Th3WSr2(10-12) surface (P-3m1, No. 164) / ML-RPBE / RPBE adsorption energy of H -0.63 eV
AlSi (I4/mmm, No. 139) / ML-r2SCAN meta-GGA / estimated energy band gap 0.00 eV
Ba4UZn4TcN8 (C2/m, No. 12) / ML-GGA-PBEsol / estimated energy band gap 0.00 eV
Au(111)–single-layer MoSSe (S side down) interface / ML-r2SCAN+rVV10 with HSE06 band edges (remark: this method failed a lab check) / n-type Schottky barrier height 0.44 eV
PaTa2O5F5 (P1, No. 1) / ML-r2SCAN+rVV10 / modulus of rigidity 39.1 GPa
Lu2Al2Se5 (P-3m1, No. 164) / ML-r2SCAN+rVV10 / estimated energy band gap 0.09 eV
Co21In2C6 (Cmcm, No. 63) / ML-r2SCAN meta-GGA / average linear thermal expansivity at T = 300 K 12.0 ×10⁻⁶ K⁻¹
ZnSe(110) (F-43m) on top of CdO(100) (Fm-3m) / ML-r2SCAN+rVV10 (remark: this method failed a lab check) / W_sep 0.59 J m-2
B2InO4F (C2/m, No. 12) / ML-HSE06 hybrid DFT / estimated energy band gap 5.66 eV
Ac2CdGeO6 (C2/m), (100) surface / ML-r2SCAN meta-GGA / surface formation energy 1.02 J m-2
interface between Ir(111) and wolframite-type ZnWO4(010) / ML-r2SCAN+rVV10 with HSE06 band edges / n-type Schottky barrier height 0.87 eV
Rh(100)–single-layer Bi2Se3 interface / ML-r2SCAN+rVV10 with HSE06 band edges (remark: this method failed a lab check) / n-type Schottky barrier height -0.53 eV